Surrogate-model predictions

We ran ML-HSE06 on the Ba_Zr-Hf_Zr complex in monoclinic ZrO2 and found that its binding energy (positive if they attract) (Ba_Zr(+2) + Hf_Zr(0) → Ba_Zr–Hf_Zr(+2)) is -0.06 eV.
When a complex of Li substituting for Hf and a Si atom occupying a Hf site in polar orthorhombic HfO2 is calculated with ML-estimated HSE06, the binding energy in the neutral charge state is 1.31 eV.
When an O interstitial beside a S atom occupying an O site in bixbyite In2O3 is calculated with surrogate HSE06, the pair binding energy for a Fermi level at the host's own trapped hole's level is 0.35 eV.
When a complex of Y in place of one Ga atom and an extra, interstitial Cu atom in β-Ga2O3 (space group C2/m) is calculated with ML-HSE06, the binding energy (positive if they attract) (Y_Ga(0) + Cu_i(+1) → Y_Ga–Cu_i(+1)) is 0.15 eV.
We ran surrogate HSE06 on the Ca_Cd-H_i complex in zinc-blende CdTe (space group F-43m) and found that its fixed-charge binding energy (q = -1) is 0.14 eV.
When Y on Hf's site next to a vacancy of Si in HfSiO4 (space group I41/amd) is calculated with ML-HSE06, the binding energy (positive if they attract) (Y_Hf(-1) + v_Si(+2) → Y_Hf–v_Si(+1)) is 1.22 eV.
We ran ML-predicted HSE06 on the Y-on-Sn substitution adjacent to Sc on the Sn sublattice in α-SnO and found that its neutral complex dissociation energy is 0.93 eV.
When a nearest-neighbor pair of interstitial H and Cl replacing a Te atom in zinc-blende ZnTe is calculated with ML-estimated HSE06, the complex binding energy with E_F at the conduction band's bottom is 0.33 eV.
We ran ML-estimated HSE06 on the Si-on-Zn substitution paired with an extra Cl atom between lattice sites at nearest-neighbour distance in zincite (ZnO) and found that its binding energy at E_F = the valence band's top is -1.17 eV.
We ran estimated HSE06 on the nearest-neighbour pair of Y occupying one Ga site and Te substituting for N in wurtzite GaN and found that its binding energy (positive if they attract) (Te_N(+1) + Y_Ga(0) → Te_N–Y_Ga(+1)) is -0.02 eV.
We ran estimated HSE06 on Sn replacing a Ge atom beside Hf in place of one Ge atom in quartz-type GeO2 and found that its binding energy (positive if they attract) (Hf_Ge(0) + Sn_Ge(0) → Hf_Ge–Sn_Ge(0)) is -0.07 eV.
When the O-on-Al substitution and F occupying one O site on neighbouring sites in α-Al2O3 is calculated with ML-predicted HSE06, the binding energy of the pair in charge state 0 is 1.73 eV.
When a C vacancy beside a Ge_C substitution in cubic diamond (C) is calculated with surrogate HSE06, the pair binding energy at total charge 0 is 6.32 eV.
When substitutional boron on the silicon sublattice paired with a Nb_Si substitution in low quartz (SiO2) is calculated with ML-predicted HSE06, the stabilization energy of the pair in B_Si(-1) + Nb_Si(-1) → B_Si–Nb_Si(-2) is -0.49 eV.
When a complex of one Al atom in place of a host Ga atom and substitutional B on the Ga site at nearest-neighbour separation in zinc-blende GaSb is calculated with ML-predicted HSE06, the binding energy evaluated at the valence band's top is 0 eV.
We ran ML-estimated HSE06 on C on Sn's site next to F on O's site in rutile SnO2 (space group P42/mnm) and found that its energy released by the reaction C_Sn(+1) + F_O(+1) → C_Sn–F_O(+2) is 0.7 eV.
We ran ML-estimated HSE06 on Mg substituting for Si in the first coordination shell of the Be_C substitutional defect in 4H-SiC (space group P63mc) and found that its binding energy of the complex formed via Be_C(-1) + Mg_Si(-1) → Be_C–Mg_Si(-2) is 0.64 eV.
We ran estimated HSE06 on C on S's site next to interstitial Cr in bulk 2H-MoS2 and found that its binding energy when E_F lies at the valence band's top is 1.21 eV.
We ran ML-estimated HSE06 on W substituting for Zr in the first coordination shell of the As-on-Hf substitution in Hf0.5Zr0.5O2 in hafnia's polar orthorhombic form, with Hf and Zr in alternate (001) planes and found that its reaction energy gain for As_Hf(+1) + W_Zr(+1) → As_Hf–W_Zr(+2) is 0.22 eV.
When a missing Si atom next to a N atom at an interstitial site in Si-I is calculated with ML-predicted HSE06, the fixed-charge binding energy (q = -1) is 2.76 eV.
When an In_Sr substitution paired with Ta on the Ti site in tetragonal SrTiO3 is calculated with ML-estimated HSE06, the binding energy of the pair in charge state +2 is -0.07 eV.
When gallium substituting for boron paired with substitutional titanium on the boron sublattice in BN (space group F-43m) is calculated with ML-HSE06, the binding energy (positive if they attract) (Fermi level at mid-gap) is 0.03 eV.
When the 1NN complex of Na at an interstitial site with the Be-on-Al substitution in w-AlN is calculated with ML-estimated HSE06, the binding energy of the +1 complex is 0.49 eV.
When the nearest-neighbour configuration of a single O vacancy and Cl at a site normally held by O in ceria (CeO2) (space group Fm-3m) is calculated with ML-HSE06, the binding energy (attraction positive) for Cl_O(+1) + v_O(+2) → Cl_O–v_O(+3) is 0.3 eV.
We ran estimated HSE06 on the Al_Ga-As_Zn pair in InGaZnO4 (space group P2/m) (an ordered alloy) and found that its binding energy of the +2 complex is 0 eV.
We ran ML-estimated HSE06 on the F_As-O_As pair in zinc-blende GaAs (space group F-43m) and found that its binding energy of the neutral pair is 0.98 eV.
When S occupying one O site and the C_i defect side by side in wurtzite BeO is calculated with ML-HSE06, the energy lowering upon pairing, S_O(0) + C_i(+1) → S_O–C_i(+1) is 1.03 eV.
When La occupying one Si site paired with substitutional La on the Si site at nearest-neighbour distance in orthorhombic Si2N2O is calculated with surrogate HSE06, the binding energy (positive if they attract) (Fermi level at the conduction band's bottom) is -0.34 eV.
We ran ML-predicted HSE06 on Na occupying one Si site next to substitutional Al on the Si site in β-Si3N4 and found that its charge-conserving binding energy for Al_Si(0) + Na_Si(0) → Al_Si–Na_Si(0) is 0.88 eV.
We ran surrogate HSE06 on a single Zn atom replacing Cu adjacent to C substituting for O in cuprite Cu2O and found that its binding energy (Fermi level at the valence band's top) is 0.49 eV.
We ran surrogate HSE06 on a nearest-neighbor pair of a Sc atom occupying a Ga site and Nb on the Ga site in In0.5Ga0.5As, with In and Ga in alternate (001) planes (the real alloy is mostly random) and found that its neutral binding energy is 0.07 eV.
When the Si_La-Ni_i complex in rhombohedral LaAlO3 is calculated with ML-estimated HSE06, the binding energy (positive if they attract) (Fermi level at the valence band's top) is 1.07 eV.